Q: What does ML-r2SCAN+rVV10 give for Ga9In3S14Sr4Te2 (Pnma)?
A: The bulk modulus is 46.2 GPa.

Q: What does ML-DFT-r2SCAN give for Fe2CoRhN (P4/mmm)?
A: The shear modulus is 87 GPa.